Estimated by a model fitted to DFT

Q: What does estimated HSE06 give for a vanadium interstitial defect neighboring a substitutional silicon impurity at the gallium site in GaAs (remark: shallow levels aren't counted)?
A: The E(0/+1) - E_VBM is 1.22 eV.

Q: What does ML-predicted HSE06 give for a nearest-neighbor pair of an extra, interstitial Cr atom and substitutional F on the O sublattice in bixbyite In2O3 (space group Ia-3) (remark: shallow levels aren't counted)?
A: The transition level for +4/+3 relative to the VBM is 1.01 eV.

Task: estimate the surrogate HSE06 result for a Li_i interstitial beside interstitial H in sapphire (Al2O3) (remark: shallow levels aren't counted).
Answer: transition level for 0/-2 relative to the VBM 8.09 eV

Q: What does surrogate HSE06 give for one N atom in place of a host O atom and one O atom in an interstitial position side by side in α-quartz SiO2 (space group P3221) (remark: shallow levels aren't counted)?
A: The thermodynamic +1/0 level above the valence band is 1.83 eV.

Q: What does ML-predicted HSE06 give for Si in place of one Ga atom beside an Ag atom occupying an In site in crystalline InGaZnO4, with Ga and Zn ordered in rows?
A: The binding energy of the pair in charge state +2 is -0.05 eV.

Task: estimate the surrogate HSE06 result for silver substituting for zinc paired with scandium on the zinc site in zinc-blende ZnS (remark: shallow levels aren't counted).
Answer: +1/0 level, VBM-referenced 0.26 eV

Task: estimate the surrogate HSE06 result for interstitial Hf next to interstitial Mn in monoclinic HfO2 (space group P21/c) (remark: shallow levels aren't counted).
Answer: ε(0/-1) referenced to the valence band edge 4.95 eV

Task: estimate the ML-estimated HSE06 result for substitutional Lu on the Si sublattice next to substitutional Ta on the Hf sublattice in zircon-type HfSiO4.
Answer: binding energy (positive if they attract) (between neutral defects) 4.52 eV

Q: What does surrogate HSE06 give for a Ti vacancy beside a Lu atom occupying a Ti site in anatase (TiO2)?
A: The charge-conserving binding energy for Lu_Ti(+1) + v_Ti(0) → Lu_Ti–v_Ti(+1) is 0.93 eV.

Q: What does ML-predicted HSE06 give for Be on Ga's site next to Si on P's site in zinc-blende GaP (remark: shallow levels aren't counted)?
A: The transition level above valence band (+1/0) is 0 eV.

Task: estimate the surrogate HSE06 result for the nearest-neighbour configuration of a single Mn interstitial and an interstitial F atom in diamond cubic Si (space group Fd-3m) (remark: shallow levels aren't counted).
Answer: location of ε(+1/0) above the valence band edge 0.61 eV

Q: What does estimated HSE06 give for Ta substituting for Hf beside As in place of one Zr atom in Hf0.5Zr0.5O2 in hafnia's polar orthorhombic form, with Hf and Zr in alternate (001) planes?
A: The binding energy associated with As_Zr(-3) + Ta_Hf(-1) → As_Zr–Ta_Hf(-4) is 0.16 eV.

Q: What does ML-estimated HSE06 give for Sc substituting for Si as a nearest neighbour of the Li_i defect in SiGe, ordered as zinc blende (the real alloy is random)?
A: The energy lowering upon pairing, Sc_Si(-1) + Li_i(+1) → Sc_Si–Li_i(0) is 0.53 eV.

Q: What does ML-estimated HSE06 give for a complex of the S-on-O substitution and interstitial Na at nearest-neighbour separation in rutile GeO2 (space group P42/mnm) (remark: shallow levels aren't counted)?
A: The energy of the +5/+3 transition above the valence band top is 0.22 eV.

Task: estimate the ML-estimated HSE06 result for a Cu_Si substitution next to substitutional magnesium on the carbon sublattice in 3C-SiC.
Answer: neutral complex dissociation energy 3.98 eV

Q: What does ML-predicted HSE06 give for the nearest-neighbour configuration of a vacant N site and a single S atom replacing N in wurtzite GaN?
A: The defect-pair binding energy for S_N(+1) + v_N(0) → S_N–v_N(+1) is 0.42 eV.

Q: What does ML-HSE06 give for Mg on Ga's site next to interstitial Cr in cubic GaSb?
A: The energy gain upon Mg_Ga(-1) + Cr_i(+1) → Mg_Ga–Cr_i(0) is 0.45 eV.

Q: What does surrogate HSE06 give for one P atom in place of a host O atom paired with the Ni_i defect at nearest-neighbour distance in orthorhombic Si2N2O?
A: The binding energy for P_O(0) + Ni_i(+1) → P_O–Ni_i(+1) is 1.21 eV.

Task: estimate the surrogate r2SCAN result for the +4 state of C interstitial in tetragonal ZrO2.
Answer: rate-limiting migration barrier 1.54 eV

Task: estimate the ML-estimated HSE06 result for Be on Al's site next to interstitial Ni in wurtzite AlN (remark: shallow levels aren't counted).
Answer: transition level above valence band (+1/0) 2.07 eV

Q: What does surrogate HSE06 give for the Ni interstitial paired with substitutional Ge on the C site at nearest-neighbour distance in diamond?
A: The binding energy evaluated at the conduction band's bottom is 0.63 eV.

Task: estimate the ML-estimated HSE06 result for the I_O-Sr_Ga pair in monoclinic Ga2O3 (remark: shallow levels aren't counted).
Answer: transition level above valence band (+2/+1) 1.09 eV

Q: What does surrogate r2SCAN give for the interstitial Au atom carrying total charge +1 in orthorhombic YF3?
A: The migration enthalpy is 1.25 eV.

Q: What does ML-estimated r2SCAN give for As_int with charge -1 in fluorite CaF2?
A: The long-range migration barrier is 0.69 eV.

Q: What does ML-HSE06 give for Br on O's site next to Mn on Al's site in rhombohedral LaAlO3 (space group R-3c)?
A: The binding energy when E_F lies at the valence band's top is -0.7 eV.

Q: What does ML-HSE06 give for an interstitial Mn atom in the first coordination shell of substitutional Si on the O site in wurtzite ZnO (space group P63mc) (remark: shallow levels aren't counted)?
A: The +3/+2 transition level relative to the CBM (downward) is 1.64 eV.

Q: What does surrogate r2SCAN give for migration of interstitial cobalt in La2O3 (space group P-3m1) (hexagonal, charge +3)?
A: The kinetic barrier to long-range diffusion is 1.43 eV.

Task: estimate the ML-predicted HSE06 result for the Si-on-Al substitution next to Nb on the Al sublattice in zinc-blende AlAs.
Answer: fixed-charge binding energy for Nb_Al(+1) + Si_Al(+1) → Nb_Al–Si_Al(+2) -0.24 eV

Q: What does ML-estimated HSE06 give for the N-on-Te substitution adjacent to Na at an interstitial site in sphalerite ZnTe?
A: The binding energy (positive if they attract) (N_Te(-1) + Na_i(+1) → N_Te–Na_i(0)) is 0.49 eV.